Rough figures, taken from calculations and perturbed at random.

Density functional theory with approximate r²SCAN puts the highest transition-state energy among solute hops for migration of the Re_Zr–v_Zr pair in rock-salt zirconium(III) nitride (Fm3̄m) (remark: The lowest form has the vacancy as far from the guest as the definition allows, so they may repel, and be kept together only by the definition) at 3.2 eV.
The approximate HSE number for the interfacial segregation energy relative to bulk GaAs of Al- or Ga-site Ge at the Al₀.₅Ga₀.₅As-on-GaAs(001) interface (sheet concentration of 1.56×10¹⁴ atoms/cm²) is -0.1 eV.
As for a Hf_La-v_O pair in hexagonal lanthanum sesquioxide (remark: a level of Hf_La(0) may be missing), the pairing energy for neutral defects (positive = bound) with approximate HSE comes out at 0.1 eV.
The approximate r²SCAN with HSE06 band edges functional places the φBp for crystalline Hf₃TaC₄ on HfO₂, with 2 interfacial O atoms per nm² (remark: a learned potential made the glass; doubtful) at 3.21 eV.
For the pairing energy for Ca_Ga (q = 0) + Hᵢ (q = +1) → (Ca_Ga–Hᵢ) (q = +1) (positive = bound) for a Ca_Ga-Hᵢ pair in beta-gallium sesquioxide (C2/m), the approximate PBE0 value is about 0.40 eV.
The approximate HSE data give the pairing energy for neutral defects (positive = bound) for an Al_Si-N_C pair in 4H-carborundum as about 4.34 eV.
Note on a Zn_Ga-v_Sb pair in zinc-blende gallium(III) antimonide (remark: v_Sb can rearrange into a lower defect): pairing energy for neutral defects (positive = bound) with approximate HSE is about 1.2 eV.
For a C_O-Cuᵢ pair in monoclinic hafnium(IV) oxide (P2₁/c) (remark: a level of C_O–Cu_i may be missing), we find the approximate HSE metastable (+2/+1) double donor level above the valence band to be 3.12 eV.
What does approximate r²SCAN give for the migration barrier along [0 0 1] of interstitial Sn diffusion in orthorhombic disilicon dinitride oxide (Cmc2₁, 2+ charge state)? 0.98 eV.
Within the approximate HSE approximation, the highest transition-state energy among solute hops for migration of the N_As–v_As pair in ordered zinc-blende In₀.₅Ga₀.₅As (P4̄m2, 1+ charge state) takes the value about 2.97 eV.
Within approximate r²SCAN (VASP, relaxed, spin orbit: False), the segregation energy with respect to a bulk site for indium replacing silicon at site 4 (surrounded by 1 Mo and 2 Si) in atomic plane 2 of sample 1 of an amorphous Mo₀.₃₃Si₀.₆₇ contact on silicon comes to about -1.5 eV.
In this work, the pairing energy for EF at the VBM (positive = bound) for an As_Ga-Cu_Ga pair in ZB gallium monoarsenide at the approximate HSE level is 0.3 eV.
Entry for a P_Si-P_Si pair in alpha-quartz silicon(IV) oxide (P3₂21) (remark: the host may rearrange around P_Si–P_Si(0)): approximate HSE pairing energy for neutral defects (positive = bound) = about 3.5 eV.
Applied to Al- or Ga-site Si at the Al₀.₂₅Ga₀.₇₅N-on-GaN(0001) interface (sheet concentration of 2.85×10¹⁴ atoms/cm²), approximate HSE gives the energy relative to the main interface site (Ga site, third atomic layer of GaN) as about 0.02 eV.
